Estimated by a model fitted to DFT

iron(100) [Im-3m] on an indium phosphide (110) [F-43m] substrate by ML-predicted r2SCAN+rVV10 (remark: this method failed a lab check: work of separation) -> work of separation W_sep 2.42 J m-2
iron monoboride (210) [Pnma] on a KSnAs(10-10) [P6_3mc] substrate by ML-predicted r2SCAN+rVV10 (remark: this method failed a lab check: work of separation) -> work of separation W_sep 1.05 J m-2